These calculated values have been blurred a little, so none is exact.

For an Al₀.₅₆₂₅Ga₀.₄₃₇₅P/AlAs₀.₅P₀.₅ heterostructure on In₀.₀₆₂₅Al₀.₉₃₇₅P(001), the hole barrier from the first layer into the second at the approximate HSE06 + SOC level of theory is about -0.21 eV.
System: the lead bromide (100)/BaMg₂Bi₂(101̄1) interface; functional: approximate r²SCAN+rVV10 with HSE06 band edges; conduction offset (film less substrate): about -0.29 eV.
The transition level above valence band (+2/+1) for the complex formed by a phosphorus-on-silicon substitution and a nitrogen-on-oxygen substitution in ZrSiO₄ (I4₁/amd, no. 141), according to approximate HSE06, is about 1.31 eV.
The value we adopt for the approximate r2SCAN binding energy (positive if they attract) (Zr_Ga(+1) + O_i(-2) → Zr_Ga–O_i(-1)) of Zr on Ga's site next to interstitial O in beta-Ga2O3 (C2/m) is about 2.29 eV.
Property: hole barrier from the first layer into the second; system: an Al₀.₂₅Ga₀.₇₅As₀.₆₂₅P₀.₃₇₅/Al₀.₂₅Ga₀.₇₅As heterostructure on GaAs(001); approximate HSE06 + SOC value: -0.13 eV.
Result for the complex formed by the fluorine interstitial and an arsenic-on-silicon substitution in α-quartz SiO₂ (remark: F_i can rearrange into a lower defect), approximate HSE06 level, binding energy (positive if they attract) (between neutral defects): 4.50 eV.
Question: For As for Ge in the film (site 5, with 3 Ti, 2 Ge and 1 Si as neighbours) at a contact of amorphous Ti0.33(Si,Ge)0.67 on Si0.5Ge0.5, sample 4, what is the segregation energy from the bulk in approximate r²SCAN (VASP, relaxed)? Answer: -1.21 eV.
The hole barrier that approximate r²SCAN with HSE06 band edges assigns to TiCo2 on AlN(10-10) (remark: this method failed its lab check) is 2.9 eV.
System: Beᵢ migration in bixbyite Y₂O₃ (Ia3̄, no. 206, doubly positive); functional: approximate r2SCAN; migration barrier (in all three dimensions): about 1.47 eV.
Property: conduction offset (film less substrate); system: R-3m Bi2Te2Se(0001) on Pnnm Bi2O2S(110); approximate r²SCAN+rVV10 with HSE06 band edges value: about -0.73 eV.
For the hole barrier of Fm-3m Rh(111) on P42/mnm MgF2(101) (remark: this method failed a lab check: a barrier's change between two metals on one substrate), approximate r²SCAN+rVV10 with HSE06 band edges yields 5.71 eV.
